These calculated values have been blurred a little, so none is exact.

The short answer is that the approximate HSE migration energy barrier along the [0 1 0] direction for the Sr–vacancy pair moving on the Zr sublattice in ZrO2 (zirconium oxide) (P21/c, monoclinic, 6- charge state) (remark: The guest and the vacancy have formal charges of one sign, so they may repel, and be kept together only by the definition) is 3.1 eV.
Approximate r²SCAN+rVV10 with HSE06 band edges puts the Φ_Bp for P-6m2 WC(10-11) deposited on P-3m1 CaCd2As2(0001) (remark: this method failed a lab check: a barrier's change between two metals on one substrate) at 0.74 eV.
The table lists the approximate r²SCAN+rVV10 with HSE06 band edges valence band offset ΔE_v (positive if lower in HfNI) for a HfNI/SnS van der Waals heterostructure (remark: this method failed a lab check: barrier for holes) as 0.04 eV.
With approximate r²SCAN, the change in the band offsets of GaAs relative to Ge for tin occupying the germanium site at the interface of GaAs grown on (110)-oriented germanium (0.73 x 10^14 cm^-2) is 0.01 eV.
Method: approximate r²SCAN (VASP, relaxed); property: Φ_Bn shift; structure: the gallium dopant replacing silicon at site 1 of atomic plane 3 (coordinated by 4 Si) at the interface between silicon and amorphous Ti0.50Si0.50, sample 2; value: 0.15 eV.
In approximate r²SCAN, the E_m (3D, upper bound) associated with H diffusing interstitially in YF3 (yttrium fluoride) (Pnma, orthorhombic, 1+ charge state) is about 0.61 eV.
